In₀.₅₆₂₅Al₀.₄₃₇₅As₀.₄₃₇₅P₀.₅₆₂₅/AlAsP (P content 31.25%) heterojunction, pseudomorphic on GaAs(001) by ML-HSE06 + spin-orbit coupling (remark: this method failed a lab check) → CBM of AlAs₀.₆₈₇₅P₀.₃₁₂₅ relative to In₀.₅₆₂₅Al₀.₄₃₇₅As₀.₄₃₇₅P₀.₅₆₂₅ -0.26 eV
Al₀.₉₃₇₅Ga₀.₀₆₂₅As₀.₃₇₅Sb₀.₆₂₅/InAs heterojunction, pseudomorphic on In₀.₉₃₇₅Al₀.₀₆₂₅As(001) by ML-HSE06 + spin-orbit coupling (remark: this method failed a lab check) → CBM of InAs relative to Al₀.₉₃₇₅Ga₀.₀₆₂₅As₀.₃₇₅Sb₀.₆₂₅ -1.16 eV
InGaAs (In content 12.5%)/InAlAs (In content 12.5%) heterojunction, pseudomorphic on InAs(110) by ML-HSE06 + spin-orbit coupling (remark: this method failed a lab check) → CBM of In₀.₁₂₅Al₀.₈₇₅As relative to In₀.₁₂₅Ga₀.₈₇₅As 0.90 eV
InGaAs (In content 12.5%)/Zn₀.₈₇₅Mg₀.₁₂₅Se₀.₆₂₅Te₀.₃₇₅ heterojunction, pseudomorphic on In₀.₂₅Al₀.₇₅As(001) by ML-HSE06 + spin-orbit coupling (remark: this method failed a lab check) → CBM of Zn₀.₈₇₅Mg₀.₁₂₅Se₀.₆₂₅Te₀.₃₇₅ relative to In₀.₁₂₅Ga₀.₈₇₅As 0.57 eV
In0.4375Ga0.5625Sb/CdS on GaP0.1875Sb0.8125(001) by ML-HSE06 + spin-orbit coupling (remark: this method failed a lab check) → CBM of CdS relative to In₀.₄₃₇₅Ga₀.₅₆₂₅Sb -0.50 eV
InGaAs (In content 50%)/In₀.₉₃₇₅Al₀.₀₆₂₅As₀.₁₈₇₅P₀.₈₁₂₅ heterojunction, pseudomorphic on InP(001) by ML-HSE06 + spin-orbit coupling (remark: this method failed a lab check) → CBM of In₀.₉₃₇₅Al₀.₀₆₂₅As₀.₁₈₇₅P₀.₈₁₂₅ relative to In₀.₅Ga₀.₅As 0.29 eV
In₀.₁₂₅Ga₀.₈₇₅As₀.₆₈₇₅P₀.₃₁₂₅/InAlAs (In content 18.75%) heterojunction, pseudomorphic on GaAs(110) by ML-HSE06 + spin-orbit coupling (remark: this method failed a lab check) → CBM of In₀.₁₈₇₅Al₀.₈₁₂₅As relative to In₀.₁₂₅Ga₀.₈₇₅As₀.₆₈₇₅P₀.₃₁₂₅ 0.07 eV
AlGaAs (Al content 25%)/Hg₀.₃₁₂₅Zn₀.₃₇₅Mg₀.₃₁₂₅S₀.₆₈₇₅Se₀.₃₁₂₅ heterojunction, pseudomorphic on GaAs(001) by ML-HSE06 + spin-orbit coupling (remark: this method failed a lab check) → CBM of Hg₀.₃₁₂₅Zn₀.₃₇₅Mg₀.₃₁₂₅S₀.₆₈₇₅Se₀.₃₁₂₅ relative to Al₀.₂₅Ga₀.₇₅As -0.67 eV
Hg0.375Cd0.625S/Al0.875Ga0.125As0.5Sb0.5 on GaSb(001) by ML-HSE06 + spin-orbit coupling (remark: this method failed a lab check) → CBM of Al₀.₈₇₅Ga₀.₁₂₅As₀.₅Sb₀.₅ relative to Hg₀.₃₇₅Cd₀.₆₂₅S 1.17 eV
GaAsSb (Sb content 25%)/AlAsP (P content 18.75%) heterojunction, pseudomorphic on AlAs(001) by ML-HSE06 + spin-orbit coupling (remark: this method failed a lab check) → CBM of AlAs₀.₈₁₂₅P₀.₁₈₇₅ relative to GaAs₀.₇₅Sb₀.₂₅ -0.02 eV
ZnCdSe (Zn content 37.5%)/InAlAs (In content 50%) heterojunction, pseudomorphic on InAs(001) by ML-HSE06 + spin-orbit coupling (remark: this method failed a lab check) → CBM of In₀.₅Al₀.₅As relative to Zn₀.₃₇₅Cd₀.₆₂₅Se 0.25 eV
HgCdS (Hg content 6.25%)/GaAs heterojunction, pseudomorphic on InP(110) by ML-HSE06 + spin-orbit coupling (remark: this method failed a lab check) → CBM of GaAs relative to Hg₀.₀₆₂₅Cd₀.₉₃₇₅S 0.08 eV
InAlP (In content 75%)/Al₀.₁₂₅Ga₀.₈₇₅As₀.₁₈₇₅Sb₀.₈₁₂₅ heterojunction, pseudomorphic on In₀.₁₈₇₅Al₀.₈₁₂₅As(001) by ML-HSE06 + spin-orbit coupling (remark: this method failed a lab check) → CBM of Al₀.₁₂₅Ga₀.₈₇₅As₀.₁₈₇₅Sb₀.₈₁₂₅ relative to In₀.₇₅Al₀.₂₅P 0.11 eV
InGaP (In content 43.75%)/Al₀.₁₈₇₅Ga₀.₈₁₂₅As₀.₆₂₅P₀.₃₇₅ heterojunction, pseudomorphic on GaAs(110) by ML-HSE06 + spin-orbit coupling (remark: this method failed a lab check) → CBM of Al₀.₁₈₇₅Ga₀.₈₁₂₅As₀.₆₂₅P₀.₃₇₅ relative to In₀.₄₃₇₅Ga₀.₅₆₂₅P 0.07 eV
AlGaAs (Al content 37.5%)/InGaP (In content 18.75%) heterojunction, pseudomorphic on GaAs(001) by ML-HSE06 + spin-orbit coupling (remark: this method failed a lab check) → CBM of In₀.₁₈₇₅Ga₀.₈₁₂₅P relative to Al₀.₃₇₅Ga₀.₆₂₅As -0.11 eV
InGaAs (In content 37.5%)/In₀.₇₅Ga₀.₂₅As₀.₁₂₅P₀.₈₇₅ heterojunction, pseudomorphic on GaAs(110) by ML-HSE06 + spin-orbit coupling (remark: this method failed a lab check) → CBM of In₀.₇₅Ga₀.₂₅As₀.₁₂₅P₀.₈₇₅ relative to In₀.₃₇₅Ga₀.₆₂₅As 0.21 eV
GaAs0.875P0.125/In0.3125Ga0.6875As on In0.125Ga0.875As(001) by ML-HSE06 + spin-orbit coupling (remark: this method failed a lab check) → CBM of In₀.₃₁₂₅Ga₀.₆₈₇₅As relative to GaAs₀.₈₇₅P₀.₁₂₅ -0.34 eV
InP/AlGaAs (Al content 56.25%) heterojunction, pseudomorphic on InP(001) by ML-HSE06 + spin-orbit coupling (remark: this method failed a lab check) → CBM of Al₀.₅₆₂₅Ga₀.₄₃₇₅As relative to InP 0.44 eV
AlAsP (P content 25%)/InGaAs (In content 25%) heterojunction, pseudomorphic on InP(001) by ML-HSE06 + spin-orbit coupling (remark: this method failed a lab check) → CBM of In₀.₂₅Ga₀.₇₅As relative to AlAs₀.₇₅P₀.₂₅ -0.41 eV
Hg₀.₁₂₅Cd₀.₁₂₅Mg₀.₇₅Te/Zn₀.₁₈₇₅Mg₀.₈₁₂₅Se₀.₂₅Te₀.₇₅ heterojunction, pseudomorphic on Zn₀.₁₈₇₅Mg₀.₈₁₂₅Se₀.₂₅Te₀.₇₅(001) by ML-HSE06 + spin-orbit coupling (remark: this method failed a lab check) → CBM of Zn₀.₁₈₇₅Mg₀.₈₁₂₅Se₀.₂₅Te₀.₇₅ relative to Hg₀.₁₂₅Cd₀.₁₂₅Mg₀.₇₅Te 0.17 eV
Si0.15625Ge0.84375/Si0.65625Ge0.21875Sn0.125 on Ge(001) by ML-HSE06 + spin-orbit coupling (remark: this method failed a lab check) → CBM of Si₀.₆₅₆₂₅Ge₀.₂₁₈₇₅Sn₀.₁₂₅ relative to Si₀.₁₅₆₂₅Ge₀.₈₄₃₇₅ -0.33 eV
Si0.84375Ge0.09375Sn0.0625/Si0.28125Ge0.71875 on Si0.5Ge0.5(001) by ML-HSE06 + spin-orbit coupling (remark: this method failed a lab check) → CBM of Si₀.₂₈₁₂₅Ge₀.₇₁₈₇₅ relative to Si₀.₈₄₃₇₅Ge₀.₀₉₃₇₅Sn₀.₀₆₂₅ 0.35 eV
In₀.₃₁₂₅Al₀.₆₈₇₅As₀.₁₈₇₅P₀.₈₁₂₅/Al₀.₅Ga₀.₅As₀.₆₂₅Sb₀.₃₇₅ heterojunction, pseudomorphic on In₀.₄₃₇₅Al₀.₅₆₂₅As(001) by ML-HSE06 + spin-orbit coupling (remark: this method failed a lab check) → CBM of Al₀.₅Ga₀.₅As₀.₆₂₅Sb₀.₃₇₅ relative to In₀.₃₁₂₅Al₀.₆₈₇₅As₀.₁₈₇₅P₀.₈₁₂₅ 0.40 eV
AlAs0.8125P0.1875/In0.875Al0.125P on InP(001) by ML-HSE06 + spin-orbit coupling (remark: this method failed a lab check) → CBM of In₀.₈₇₅Al₀.₁₂₅P relative to AlAs₀.₈₁₂₅P₀.₁₈₇₅ -0.06 eV